Rough figures, taken from calculations and perturbed at random.

If approximate HSE is used for vacancy-mediated copper diffusion on the zinc sublattice in zinc-blende ZnS (q = -2, unpaired electrons: 1), the resulting 3D migration barrier is about 1.63 eV.
In this work, the energy barrier for migration within the (0 0 1) plane for interstitial sodium (Na_i) diffusion in corundum Al2O3 (q = +1) at the approximate HSE level is about 2.36 eV.
According to approximate HSE, the 3D migration barrier for interstitial nitrogen (N_i) diffusion in In1 P1 (q = +1, unpaired electrons: 2) (remark: If the spin changes on the way, to 0 unpaired electrons, the barrier in r2SCAN could be as low as 1.08 eV; If the spin changes on the way, to 0 unpaired electrons, the barrier in HSE06 could be as low as 1.18 eV) equals about 1.6 eV.
We consider interstitial cobalt (Co_i) diffusion in zircon-type ZrSiO4 (q = +3) (remark: At the highest saddle the closed shell isn't the lowest electronic state; If the spin changes on the way, to 4 unpaired electrons, the barrier in r2SCAN could be as low as 1.07 eV; If the spin changes on the way, to 4 unpaired electrons, the barrier in HSE06 could be as low as 0.86 eV; If the spin changes on the way, to 2 unpaired electrons, the barrier in r2SCAN in the smaller cell could be as low as 1.23 eV), for which the approximate HSE migration barrier Em in the [0 0 1] direction is about 1.98 eV.
Estimated energy barrier for migration within the (0 0 1) plane for interstitial manganese (Mn_i) diffusion in bulk 2H-WS2 (q = +2, unpaired electrons: 5) (approximate r²SCAN): about 0.36 eV.
Note on interstitial boron (B_i) diffusion in Se1 Zn1 (q = +3): 3D migration barrier with approximate HSE is 1.17 eV.
This section concerns Br migration by the interstitial mechanism in ZnS (F-43m, zinc-blende, charge -1), whose 3D migration barrier in approximate HSE is about 0.76 eV.
Note that the approximate r²SCAN 3D migration barrier for vacancy-mediated lithium diffusion on the zinc sublattice in Se1 Zn1 (q = -3) (remark: The guest and the vacancy have formal charges of one sign, so they may repel, and be kept together only by the definition) is about 1.1 eV.
Applied to interstitial boron (B_i) diffusion in ordered ferroelectric HfZrO4 (q = +3), approximate r²SCAN gives the migration barrier Em in the [1 0 0] direction as 0.91 eV.
Here the energy barrier for migration within the (0 0 1) plane for interstitial oxygen (O_i) diffusion in ordered zinc-blende InGaAs2 (q = 0) is given by approximate r²SCAN as about 1.6 eV.
System: C migration by the vacancy mechanism in GeO2 (P42/mnm, rutile, on O's site, paired with a vacancy of O, charge 0, unpaired electrons: 2) (remark: In HSE06 the form with 0 unpaired electrons is 0.08 eV lower, and its own barrier is 2.84 eV); functional: approximate HSE; 3D migration barrier: 2.56 eV.
In the case of interstitial gallium (Ga_i) diffusion in O1 Zn1 (q = +3) (remark: In r2SCAN a form with the displaced host atom further from the guest, or the host further rearranged, lies up to 0.3 eV below the lowest compact form), the energy barrier for migration within the (0 0 1) plane from approximate HSE is about 1.7 eV.
The energy barrier for migration within the (0 0 1) plane that approximate HSE assigns to interstitial zinc (Zn_i) diffusion in bulk 2H-WSe2 (q = +2) is 0.65 eV.
